{"formula": "intermetallic DyNiIn2(001) surface", "sg": "Cmcm, No. 63", "xc": "an ML model of the study of adsorption in HSE06+D4 (starting from r²SCAN's structures)", "adsorption energy of Cl by HSE06+D4 [eV]": -2.5}